Estimates from a network trained on simulations:

According to ML-r²SCAN+rVV10, Cu2CdSiSe4 (Pmn21) has a shear modulus G of 25.1 GPa.

According to ML-r²SCAN+rVV10, LiMgLaTe$_3$ (P6$_3$22, hexagonal) has a shear modulus G of 22.5 GPa.